Within ML-r2SCAN on a learned potential's paths, migration of the hydrogen vacancy in Mo₃O₈(OH)₂ (space group P1̄, #2) (ion charge: 1, path: the easiest) is found to have a migration barrier of 1.18 eV.
Ba4RuO6 (space group R-3c) (temperature: 300) was studied in ML-r²SCAN, where its mean lattice thermal conductivity with one isotope of each element at 300 K by the Boltzmann equation in r2SCAN equals 2.73 W/(m K).
I4/mmm Ba2PbO4(110) on I-42d CuGaSe2(103) was studied in ML-r2SCAN+rVV10 with HSE06 band edges, where its valence offset (film less substrate) equals -1.76 eV.
The (001) surface of La12Ti2Sn3PdSe15 (space group P4/nmm) was studied in ML-r2SCAN+rVV10, where its surface energy equals 0.56 J/m².